1. KZnAuGeTe$_4$ (space group C2, monoclinic): ML-DFT (r2SCAN) electronic contribution to the dielectric constant from r2SCAN 8.5
2. BaVO$_2$(AsO$_4$) (space group P2$_1$/c, monoclinic): ML-DFT (r2SCAN) electronic contribution to the dielectric constant from r2SCAN 3.63
3. Ca$_4$CdGa$_2$Bi$_2$O$_{13}$ (space group C2, monoclinic): ML-DFT (r2SCAN) clamped-ion dielectric permittivity ε(∞) 4.51
4. Ca6WO8 (space group I4/mmm): ML-r2SCAN+U and HSE06 clamped-ion dielectric permittivity ε(∞) 3.57
5. Be$_2$GeB$_2$O$_7$ (space group Imm2, orthorhombic): ML-hybrid DFT (HSE06) clamped-ion dielectric permittivity ε(∞) 3.07
6. HgCdS$_2$ (space group Pna2$_1$, orthorhombic): ML-hybrid DFT (HSE06) clamped-ion dielectric permittivity ε(∞) 6.24
7. NH$_4$CaBr$_3$ (space group P2$_1$, monoclinic): ML-DFT (r2SCAN) electronic contribution to the dielectric constant from r2SCAN 2.96
8. Zn2TeS (space group C2/m): ML-r2SCAN and r2SCAN+rVV10 clamped-ion dielectric permittivity ε(∞) 6.76
9. Cs$_3$IrF$_6$ (space group C2/m, monoclinic): ML-DFT (r2SCAN) clamped-ion dielectric permittivity ε(∞) 2.44
10. Ta$_2$Ag$_6$H$_2$Br$_7$O$_2$F$_7$ (space group P$\bar{1}$, triclinic): ML-hybrid DFT (HSE06) clamped-ion dielectric permittivity ε(∞) 3.57
11. LiH (space group P63mc): ML-hybrid DFT (HSE06) clamped-ion dielectric permittivity ε(∞) 3.23
12. Rb$_2$W$_3$O$_7$ (space group P$\bar{1}$, triclinic): ML-DFT (r2SCAN) electronic contribution to the dielectric constant from r2SCAN 5.35